# Surrogate-model predictions for known or invented materials

Ga1 N4 P1 Zn2 (Pmn2₁)
functional: ML-DD-r2SCANH with spin-orbit coupling
DD-r2SCANH minimum direct gap minus fundamental gap: 0.13 eV